W(110) on Ti-terminated PbTiO₃(100); ML-r²SCAN+rVV10 (remark: this method failed a lab check); W_sep: 2.28 J/m2